Calculated results with some random noise added

H_i in charge state +1 in TiO2 [P42/mnm] (rutile) was studied in approximate r2SCAN (remark: The test that the top is a first-order saddle didn't settle), where its migration barrier (along [0 0 1]) equals 1.19 eV.
S(i) carrying total charge +2 in BN [F-43m] (zinc-blende, unpaired electrons: 2) was studied in approximate r2SCAN (remark: If the spin changes on the way, to 0 unpaired electrons, the barrier in r2SCAN could be as low as 4.10 eV; If the spin changes on the way, to 0 unpaired electrons, the barrier in HSE06 could be as low as 4.08 eV), where its migration barrier (in all three dimensions) equals 5 eV.